Task: estimate the ML-r2SCAN+rVV10 shifted to the HSE06 gap result for CH₄RbN₃ in Pnma, No. 62.
Answer: predicted E_onset − Eg 0.355 eV

Task: estimate the ML-r2SCAN+U shifted to the HSE06 gap result for FrBiMo2O8 in P-3m1.
Answer: predicted E_onset − Eg 0.075 eV

Q: What does ML-r2SCAN+rVV10 shifted to the HSE06 gap give for tungsten molybdenum selenide (W₂MoSe₆) in P3m1, No. 156?
A: The predicted E_onset − Eg is 0.318 eV.

Q: What does ML-r2SCAN shifted to the HSE06 gap give for KAuSe4 in P21/m?
A: The predicted E_onset − Eg is 0.390 eV.

Q: What does ML-r2SCAN shifted to the HSE06 gap give for CsPaSeO6 in Imma?
A: The predicted E_onset − Eg is 0.567 eV.

Task: estimate the ML-r2SCAN+U shifted to the HSE06 gap result for Ca5Bi3O12P in P63.
Answer: predicted E_onset − Eg 0.138 eV

Task: estimate the ML-r2SCAN+rVV10 shifted to the HSE06 gap result for scandium tin selenide (Sc₂SnSe₄) in Cmcm, No. 63.
Answer: predicted E_onset − Eg 0.717 eV

Q: What does ML-r2SCAN+rVV10 shifted to the HSE06 gap give for K2LiGaSb2 in Ibam?
A: The predicted E_onset − Eg is 0.648 eV.

Q: What does ML-r2SCAN+rVV10 shifted to the HSE06 gap give for ScSbBr6 in I4/mcm?
A: The predicted E_onset − Eg is 0.103 eV.

Q: What does ML-r2SCAN+rVV10 shifted to the HSE06 gap give for Mg₂CdTe₂S in Cmc2₁, No. 36?
A: The predicted E_onset − Eg is 0.090 eV.

Task: estimate the ML-r2SCAN+rVV10 shifted to the HSE06 gap result for rubidium lithium manganese telluride (RbLiMnTe₂) in I-4m2, No. 119.
Answer: predicted E_onset − Eg 0.294 eV

Task: estimate the ML-r2SCAN shifted to the HSE06 gap result for calcium molybdenum oxide (CaMo₂O₄) in I4₁/amd, No. 141.
Answer: predicted E_onset − Eg 0.393 eV

Q: What does ML-r2SCAN+rVV10 shifted to the HSE06 gap give for rubidium silver bismuth chloride (RbAg₂BiCl₆) in R3, No. 146?
A: The predicted E_onset − Eg is 0.249 eV.

Q: What does ML-r2SCAN shifted to the HSE06 gap give for HgSnTeO₆ in P-31c, No. 163?
A: The predicted E_onset − Eg is 0.824 eV.

Q: What does ML-r2SCAN shifted to the HSE06 gap give for sodium lanthanum chromium oxide (NaLaCr₂O₈) in P2₁/c, No. 14?
A: The predicted E_onset − Eg is 0.061 eV.

Q: What does ML-r2SCAN+rVV10 shifted to the HSE06 gap give for C₁₆H₂₄MoP₆O₁₀S₄ in P-1, No. 2?
A: The predicted E_onset − Eg is 0.062 eV.

Q: What does ML-r2SCAN+rVV10 shifted to the HSE06 gap give for Sn₂H₃KS₃ in P2₁/c, No. 14?
A: The predicted E_onset − Eg is 0.116 eV.

Task: estimate the ML-r2SCAN+rVV10 shifted to the HSE06 gap result for potassium gadolinium plutonium telluride (K₃Gd₂PuTe₆) in C2/m, No. 12.
Answer: predicted E_onset − Eg 0.390 eV

Task: estimate the ML-r2SCAN shifted to the HSE06 gap + spin-orbit coupling result for Co₂SnTeMo₂S in P-4m2, No. 115.
Answer: predicted E_onset − Eg 0.307 eV

Task: estimate the ML-r2SCAN+rVV10 shifted to the HSE06 gap result for C₁₄H₁₃N₃O₄S₂ in P-1, No. 2.
Answer: predicted E_onset − Eg 0.044 eV

Task: estimate the ML-r2SCAN shifted to the HSE06 gap result for cesium cobalt telluride (CsCoTe₂) in C2/c, No. 15.
Answer: predicted E_onset − Eg 0.210 eV

Q: What does ML-r2SCAN shifted to the HSE06 gap give for thallium palladium platinum fluoride (Tl₄PdPtF₈) in C2/m, No. 12?
A: The predicted E_onset − Eg is 0.298 eV.

Task: estimate the ML-r2SCAN shifted to the HSE06 gap + spin-orbit coupling result for strontium indium selenide (Sr₂In₂Se₅) in P-3m1, No. 164.
Answer: predicted E_onset − Eg 0.434 eV

Task: estimate the ML-r2SCAN+rVV10 shifted to the HSE06 gap result for Bi₃SCl₇ in P4₂/mnm, No. 136.
Answer: predicted E_onset − Eg 0.342 eV